Estimated by a model fitted to DFT

* trigonal ZrTe2(0001) deposited on tetragonal RbAlF4(100): estimated r2SCAN+rVV10 (remark: this method failed a lab check: work of separation) work of separation 0.2 J/m²
* tetragonal ThOTe(001) deposited on hexagonal KSnAs(10-10): estimated r2SCAN+rVV10 work of separation 0.4 J/m²
* hexagonal Ru(0001) deposited on hexagonal YSF(0001): estimated r2SCAN+rVV10 (remark: this method failed a lab check: work of separation) work of separation 0.7 J/m²
* Re(0001) deposited on BiOCl(001): estimated r2SCAN+rVV10 (remark: this method failed a lab check: a work of adhesion's change between two substrates) work of separation 0.5 J/m²
* cubic Mo3Ga(111) deposited on hexagonal MoTe2(0001): estimated r2SCAN+rVV10 (remark: this method failed a lab check: work of separation) work of separation 1.5 J/m²
* V(110) on ZnO(11−20) (wurtzite structure): estimated r2SCAN+rVV10 (remark: this method failed a lab check: a work of adhesion's change between two substrates) work of separation 3.2 J/m²
* tetragonal Ta2Se(001) deposited on cubic SrTe(100): estimated r2SCAN+rVV10 (remark: this method failed a lab check: work of separation) work of separation 0.4 J/m²
* cubic CdSe(100) deposited on tetragonal Ba3TiS5(001): estimated r2SCAN+rVV10 work of separation 1.1 J/m²
* Ag(001) deposited on 4H-structured SiC(11−20): estimated r2SCAN+rVV10 (remark: this method failed its lab check) work of separation 1.9 J/m²
* orthorhombic YCrO3(001) deposited on cubic AlSb(110): estimated r2SCAN+rVV10 work of separation 1.3 J/m²
* hexagonal Co(0001) deposited on tetragonal TaNi2(110): estimated r2SCAN+rVV10 work of separation 4.6 J/m²
* Ir(001) on LaAlO3(10−10) (rhombohedral perovskite structure): estimated r2SCAN+rVV10 (remark: this method failed a lab check: a work of adhesion's change between two substrates) work of separation 1.4 J/m²
* Pm-3m TmAu(100) on P42/mnm RuO2(101): estimated r2SCAN+rVV10 work of separation 4.6 J/m²
* orthorhombic Ag3Sn(001) deposited on rhombohedral RbTbSe2(10-14): estimated r2SCAN+rVV10 (remark: this method failed a lab check: work of separation) work of separation 0.5 J/m²
* hexagonal YInO3(10-10) deposited on cubic HfPdSn(100): estimated r2SCAN+rVV10 work of separation 2.3 J/m²
* cubic VRh3(111) deposited on orthorhombic ThSe2(001): estimated r2SCAN+rVV10 (remark: this method failed a lab check: work of separation) work of separation 2.1 J/m²